A fitted model's guesses for known or invented materials (not simulated directly):

## NbS₂/1L MoTe₂ contact
ML-r2SCAN+rVV10 with HSE06 band edges results
remark: this method failed a lab check
n-type barrier height: 1.4 eV

## TiTe₂/1L BiOBr contact
ML-r2SCAN+rVV10 with HSE06 band edges results
remark: this method failed a lab check
n-type barrier height: 0.1 eV

## RhTe₂/1L SnS contact
ML-r2SCAN+rVV10 with HSE06 band edges results
remark: this method failed a lab check
n-type barrier height: 1.5 eV

## Sn(101)/1L PdS₂ contact
ML-r2SCAN+rVV10 with HSE06 band edges results
remark: this method failed a lab check
n-type barrier height: 0.5 eV

## Ni(100)/1L Sb₂Te₃ contact
ML-r2SCAN+rVV10 with HSE06 band edges results
remark: this method failed a lab check
n-type barrier height: -0.2 eV

## monolayer SnO on Cu(110)
ML-r2SCAN+rVV10 with HSE06 band edges results
remark: this method failed a lab check
n-type barrier height: 1.6 eV

## Ag(110)/1L ZrS₃ contact
ML-r2SCAN+rVV10 with HSE06 band edges results
remark: this method failed a lab check
n-type barrier height: 0.1 eV

## Cu(111)/1L SnO contact
ML-r2SCAN+rVV10 with HSE06 band edges results
remark: this method failed a lab check
n-type barrier height: 1.5 eV

## Mg(101̄0)/1L BiOCl contact
ML-r2SCAN+rVV10 with HSE06 band edges results
remark: this method failed a lab check
n-type barrier height: -0.5 eV

## TiS₂/1L ZrS₃ contact
ML-r2SCAN+rVV10 with HSE06 band edges results
remark: this method failed a lab check
n-type barrier height: 1.2 eV

## monolayer ZrS2 on TiSe2
ML-r2SCAN+rVV10 with HSE06 band edges results
remark: this method failed a lab check
n-type barrier height: 0.5 eV

## AuIn₂(111)/1L arsenene contact
ML-r2SCAN+rVV10 with HSE06 band edges results
remark: this method failed a lab check
n-type barrier height: 0.7 eV

## monolayer ZrS3 on Pd(111)
ML-r2SCAN+rVV10 with HSE06 band edges results
remark: this method failed a lab check
n-type barrier height: 0.4 eV

## Mg(0001)/1L HfS₂ contact
ML-r2SCAN+rVV10 with HSE06 band edges results
remark: this method failed a lab check
n-type barrier height: 0.3 eV

## monolayer BiOI on ZrSiTe
ML-r2SCAN+rVV10 with HSE06 band edges results
remark: this method failed a lab check
n-type barrier height: 0.1 eV

## Ta₂Se/1L ZrS₂ contact
ML-r2SCAN+rVV10 with HSE06 band edges results
remark: this method failed a lab check
n-type barrier height: 0.3 eV

## monolayer SnSe on Mg(0001)
ML-r2SCAN+rVV10 with HSE06 band edges results
remark: this method failed a lab check
n-type barrier height: 0.5 eV

## HfSiS/1L GaSe contact
ML-r2SCAN+rVV10 with HSE06 band edges results
remark: this method failed a lab check
n-type barrier height: 1.4 eV

## Os(0001)/1L BiOI contact
ML-r2SCAN+rVV10 with HSE06 band edges results
remark: this method failed a lab check
n-type barrier height: -0.5 eV

## monolayer SnSe on Al(110)
ML-r2SCAN+rVV10 with HSE06 band edges results
remark: this method failed a lab check
n-type barrier height: 0.6 eV

## Ir(110)/1L Bi₂Te₃ contact
ML-r2SCAN+rVV10 with HSE06 band edges results
remark: this method failed a lab check
n-type barrier height: -0.5 eV

## Co(101̄0)/1L SnS₂ contact
ML-r2SCAN+rVV10 with HSE06 band edges results
remark: this method failed a lab check
n-type barrier height: 0.7 eV

## monolayer GaS on Cu(111)
ML-r2SCAN+rVV10 with HSE06 band edges results
remark: this method failed a lab check
n-type barrier height: 0.6 eV

## MoSi₂(110)/1L Sb₂Te₃ contact
ML-r2SCAN+rVV10 with HSE06 band edges results
remark: this method failed a lab check
n-type barrier height: -0.2 eV

## TiN(100)/1L MoSe₂ contact
ML-r2SCAN+rVV10 with HSE06 band edges results
remark: this method failed a lab check
n-type barrier height: 0.2 eV

## HfTe₂/1L GeSe contact
ML-r2SCAN+rVV10 with HSE06 band edges results
remark: this method failed a lab check
n-type barrier height: 1.6 eV

## Os(0001)/1L BiOCl contact
ML-r2SCAN+rVV10 with HSE06 band edges results
remark: this method failed a lab check
n-type barrier height: -0.1 eV

## As(011̄2)/1L SnSe contact
ML-r2SCAN+rVV10 with HSE06 band edges results
remark: this method failed a lab check
n-type barrier height: 1.0 eV

## In(101)/1L GaTe contact
ML-r2SCAN+rVV10 with HSE06 band edges results
remark: this method failed a lab check
n-type barrier height: 0.4 eV

## Pb(100)/1L MoSSe (Se side down) contact
ML-r2SCAN+rVV10 with HSE06 band edges results
remark: this method failed a lab check
n-type barrier height: 0.6 eV

## Tl(101̄0)/1L BiOBr contact
ML-r2SCAN+rVV10 with HSE06 band edges results
remark: this method failed a lab check
n-type barrier height: -0.5 eV

## monolayer MoSe2 on Zn(0001)
ML-r2SCAN+rVV10 with HSE06 band edges results
remark: this method failed a lab check
n-type barrier height: 0.6 eV